Machine-learning estimates, not calculations

Pm-3m NiAl(110) on Pm-3m Pd3Sn(110) by ML-r2SCAN+rVV10 => ideal work of separation (W_sep) 3.46 J m⁻²
cubic BaSe(100)/zircon-type ZrSiO4(110) junction by ML-r2SCAN+rVV10 => ideal work of separation (W_sep) 0.38 J m⁻²
Pm-3m TbMg(110) on I-42d CuGaSe2(110) by ML-r2SCAN+rVV10 (remark: this method failed a lab check: work of separation) => ideal work of separation (W_sep) 1.98 J m⁻²
cubic Cu3VS4(100)/tetragonal WO3(001) junction by ML-r2SCAN+rVV10 => ideal work of separation (W_sep) 0.54 J m⁻²
tetragonal Ca4As2O(101)/tetragonal Ga2Te5(100) junction by ML-r2SCAN+rVV10 => ideal work of separation (W_sep) 0.67 J m⁻²
hexagonal TaSi2(10-10)/hexagonal MoTe2(0001) junction by ML-r2SCAN+rVV10 (remark: this method failed a lab check: work of separation) => ideal work of separation (W_sep) 0.9 J m⁻²
tetragonal GeO2(100)/rhombohedral LiRhO2(10-14) junction by ML-r2SCAN+rVV10 => ideal work of separation (W_sep) 1.19 J m⁻²
orthorhombic Fe3C(110)/face-centered cubic Ac(111) junction by ML-r2SCAN+rVV10 => ideal work of separation (W_sep) 2.54 J m⁻²
monoclinic Y2SiO5(20-1)/CrVO4-type InVO4(010) junction by ML-r2SCAN+rVV10 => ideal work of separation (W_sep) 1.18 J m⁻²
P63/mmc WSe2(0001) on I4/mmm OsAl2(101) by ML-r2SCAN+rVV10 => ideal work of separation (W_sep) 0.62 J m⁻²
R-3m LiCoO2(10-14) on P4/nmm PrOI(001) by ML-r2SCAN+rVV10 => ideal work of separation (W_sep) 0.34 J m⁻²
orthorhombic ScSi(111)/tetragonal Bi2O2Se(112) junction by ML-r2SCAN+rVV10 (remark: this method failed a lab check: work of separation) => ideal work of separation (W_sep) 1.35 J m⁻²
hexagonal NiSb(10-10)/tetragonal WSi2(001) junction by ML-r2SCAN+rVV10 => ideal work of separation (W_sep) 1.57 J m⁻²
cubic La(111)/cubic GaP(111)B junction by ML-r2SCAN+rVV10 (remark: this method failed a lab check: work of separation) => ideal work of separation (W_sep) 2.73 J m⁻²
rhombohedral GeTe(11-20)/cubic LiCl(100) junction by ML-r2SCAN+rVV10 => ideal work of separation (W_sep) 0.25 J m⁻²
Pm-3m LaPb3(100) on Ia-3 AgSbF6(100) by ML-r2SCAN+rVV10 (remark: this method failed a lab check: work of separation) => ideal work of separation (W_sep) 2.68 J m⁻²